## a-LaPO₄/gallium nitride insulator-semiconductor interface
ML-r²SCAN with hybrid band edges results
remark: a learned potential made the glass; this method failed a lab check
electron tunneling barrier: 3.39 eV

## RbScO₄C [No. 189]
ML-r²SCAN+rVV10 results
predicted energy gap: 4.17 eV

## BaSi₂O₅ [No. 62], aluminum atom occupying a silicon lattice site (AlSi), in the growth limit that most favours this defect
ML-r²SCAN with HSE06 band edges results
remark: further charges may be stable
formation energy with the Fermi level at midgap: 0.58 eV

## InP₀.₅₆₂₅Sb₀.₄₃₇₅–In₀.₁₂₅Al₀.₈₇₅Sb heterointerface, pseudomorphic on InAs(001)
ML-HSE06+SOC results
remark: this method failed a lab check
valence band offset (InP₀.₅₆₂₅Sb₀.₄₃₇₅ relative to In₀.₁₂₅Al₀.₈₇₅Sb): -0.08 eV

## orthorhombic yttrium fluoride (010)/cubic titanium carbide (100) junction
ML-r²SCAN+rVV10 results
remark: this method failed a lab check
work of separation (WoS): 0.59 J m-2

## zirconium silicon selenide contact to 1L-Sb₂Te₃
ML-r²SCAN+rVV10 with HSE06 band edges results
remark: this method failed a lab check
barrier height Φ_Bn: 0.33 eV

## interface between largely disordered TlBa and a-Al₂O₃
ML-r2SCAN results
remark: a learned potential made the glass
ideal work of separation with unrelaxed surfaces: 2.05 J m-2

## Dy₃GeSb₂PdRh₂ [No. 129]
ML-r2SCAN results
bulk modulus B: 113 GPa

## Cr₂Si₂O₇ [No. 4], T/K = 300
ML-r2SCAN results
κ_L (isotopically pure): 15.0 W/mK

## ZnSiSb₂ [No. 122], temperature: 300
ML-r2SCAN results
direction-averaged phonon thermal conductivity of the isotopically pure crystal at room temperature from the Boltzmann transport equation with r2SCAN: 22.7 W/mK

## lead titanate–Ba₀.₅Sr₀.₅TiO₃ heterointerface, pseudomorphic on SrTiO₃(001)
an ML model of a dielectric-dependent hybrid+SOC results
remark: this method failed a lab check
valence band offset (PbTiO₃ relative to Ba₀.₅Sr₀.₅TiO₃): 0.89 eV

## CeH₂Cl₆ [No. 15]
ML-r²SCAN+rVV10 results
E_form: -1.50 eV atom⁻¹